Q: What does ML-DFT-r2SCAN give for the Te–In exchange defect in Ca3InTe4 (space group Pm-3m) (charge: 0)?
A: The formation energy of a pair of neighbouring anti-site defects is 2.8 eV.

Q: What does ML-DFT-r2SCAN give for the lanthanum–vanadium anti-site defect pair in La3VO7 (space group Cmcm) (charge: 0)?
A: The formation energy of a pair of neighbouring anti-site defects is 2.4 eV.

Task: estimate the ML-DFT-r2SCAN result for the Y–Ni exchange defect in Y6Ni2S (space group P21/c) (charge: 0).
Answer: formation energy of a pair of neighbouring anti-site defects 3.3 eV

Q: What does ML-DFT-r2SCAN give for the Sm–Y exchange defect in YSmP (space group P-6m2) (charge: 0)?
A: The formation energy of a pair of neighbouring anti-site defects is 0.0 eV.

Q: What does ML-DFT-r2SCAN give for C and N on each other's sites in Se5C4N (space group Immm) (charge: 0)?
A: The formation energy of a pair of neighbouring anti-site defects is 0.8 eV.

Task: estimate the ML-DFT-r2SCAN result for the Al–B exchange defect in RaAl(BO3)F2 (space group P-62c) (charge: 0).
Answer: formation energy of a pair of neighbouring anti-site defects 2.4 eV

Task: estimate the ML-r2SCAN+rVV10 result for the Sb–Se exchange defect in Sb2Se3 (space group R-3m) (charge: 0).
Answer: formation energy of a pair of neighbouring anti-site defects 1.5 eV

Task: estimate the ML-r2SCAN+U result for the Cu–Ni exchange defect in Cu3NiO(PO4)2 (space group P21/c) (charge: 0).
Answer: formation energy of a pair of neighbouring anti-site defects 0.6 eV

Q: What does ML-DFT-r2SCAN give for the As–Zn exchange defect in SrZn2As2 (space group I4/mmm) (charge: 0)?
A: The formation energy of a pair of neighbouring anti-site defects is 3.1 eV.

Task: estimate the ML-DFT-r2SCAN result for the Al–Ti exchange defect in Ru2TiAl (space group Fm-3m) (charge: 0).
Answer: formation energy of a pair of neighbouring anti-site defects 0.3 eV

Task: estimate the ML-DFT-r2SCAN result for the Pd–Ca exchange defect in CaPd5 (space group R3m) (charge: 0).
Answer: formation energy of a pair of neighbouring anti-site defects 1.9 eV

Task: estimate the ML-DFT-r2SCAN result for the Cu–Zn exchange defect in Ti5Zn60Fe6Cu9 (space group Amm2) (charge: 0).
Answer: formation energy of a pair of neighbouring anti-site defects -0.3 eV